Machine-learning estimates, not calculations

[estimated r2SCAN+rVV10] BaI2(100) (Pnma)/SrMoO4(001) (I41/a): W_sep = 0.45 J/m2
[estimated r2SCAN+rVV10] Ta2Si(101) (I4/mcm)/Cu3PSe4(010) (Pmn21) (remark: this method failed a lab check: work of separation): W_sep = 2.66 J/m2
[estimated r2SCAN+rVV10] NbAs(103) (I41md)/CdTe(110) (F-43m) (remark: this method failed a lab check: work of separation): W_sep = 0.51 J/m2
[estimated r2SCAN+rVV10] Fm-3m AgBr(100) on P42/mnm NiF2(110): W_sep = 0.48 J/m2
[estimated r2SCAN+rVV10] MgH2(101) (P42/mnm)/Ba2PCl(0001) (R-3m): W_sep = 0.45 J/m2
[estimated r2SCAN+rVV10] CoAl(110) on top of La-ended La2SiO5(010) (remark: this method failed a lab check: a work of adhesion's change between two substrates): W_sep = 1.16 J/m2
[estimated r2SCAN+rVV10] Rb3AuO(110) (Pm-3m)/TiO2(112) (I41/amd): W_sep = 0.67 J/m2
[estimated r2SCAN+rVV10] ZnAl2Se4(100) (I-4)/CaGeN2(001) (I-42d): W_sep = 1.48 J/m2
[estimated r2SCAN+rVV10] Pnma SrNbO3(101) on P4/mmm MnAl(001): W_sep = 3.07 J/m2
[estimated r2SCAN+rVV10] Fm-3m NdSb(100) on I41md NbP(001): W_sep = 2.35 J/m2
[estimated r2SCAN+rVV10] Pnma NiGe(001) on P63/mcm Ta5N6(10-10): W_sep = 2.96 J/m2
[estimated r2SCAN+rVV10] Pm-3m SmRh(110) on Fm-3m Co2FeSi(110): W_sep = 3.13 J/m2
[estimated r2SCAN+rVV10] Fm-3m ThN(100) on Ibam V6Si5(010): W_sep = 2.51 J/m2
[estimated r2SCAN+rVV10] Cmcm YGe3(001) on P63/mmc Mo2GaC(0001): W_sep = 3.7 J/m2
[estimated r2SCAN+rVV10] ZrO2(11-1) (P21/c)/MgH2(101) (P42/mnm): W_sep = 1.33 J/m2
[estimated r2SCAN+rVV10] HgF2(100) (Fm-3m)/K2MgH4(001) (I4/mmm): W_sep = 0.91 J/m2